Estimates, from a fitted model

Columns: ML-estimated relative permittivity; ML-estimated energy gap [eV]; ML-estimated Debye temperature [kelvin]; ML-estimated H_V [gigapascals]; ML-estimated formation enthalpy [eV/atom]
Gd2MgMnO6, 19 2.6 480 10.1 -3.18
K2BaH4, 10 4.4 260 1.28 -0.42
Cs5Re2Cl13, 5.9 2.2 130 0.94 -1.65
Sc0.07Al0.93N, 11 5.7 900 17.2 -1.66
ZnSiP1.9Sb0.1, 11 2.0 450 11.0 -0.40
PtI2, 8 1.7 120 0.95 -0.16
La2SrSnO6, 19 4.4 410 6.6 -3.17
MgZrNb2S8, 36 1.2 300 2.82 -1.31
Sr2B5IO9, 7.5 5.3 400 5.1 -2.80
ScPSO7, 7.1 6.3 480 5.8 -2.51
Ca5Nb4O15, 40 4.1 510 6.5 -3.20
BaTi(GeO3)3, 12 3.9 440 7.1 -2.46
Cs3Sm2SeI3O14, 10 4.0 220 2.49 -1.70
Bi0.52Na0.48Ge0.4Zr0.6O3, 31 3.5 370 6.0 -2.40
Zr3SnO8, 22 5.0 530 10.0 -3.34
Ca3Gd6Sn5O19, 17 3.8 390 7.4 -2.98
Cs2Ni3S4, 9 1.4 180 1.96 -0.86
LaGaTeSe2, 15 1.5 200 2.49 -1.40
orthorhombic Te2H4IrO10 (Fddd), 7.8 2.4 340 4.73 -1.03
Cu2NiSnF10, 5.5 3.8 350 3.55 -2.22
Rb4CaW3O12, 9 4.8 250 3.11 -2.47
K4Mn3H10F20, 5.8 6.8 320 1.02 -2.37
Li3.12PO3.6S0.4, 6.8 6.4 580 2.82 -2.54
Ba5Ta2.78Nb1.22O15, 29 3.9 370 7.8 -3.30
Sr2FePb2O7, 23 1.5 340 5.7 -1.94
LaGaCo3As6O15, 10 2.8 350 4.37 -1.70
Rb3Er4AsS9, 12 2.4 240 2.48 -1.86
BaLi2Nb2O7, 51 3.4 480 6.5 -2.92
SrFe3O4, 17 1.1 420 6.4 -1.86
LuFe2Se4, 17 0.34 200 1.90 -0.95
RbMgBr3, 7.6 6.3 170 0.54 -1.96
Ba4TaAlS8, 13 2.5 230 2.89 -1.98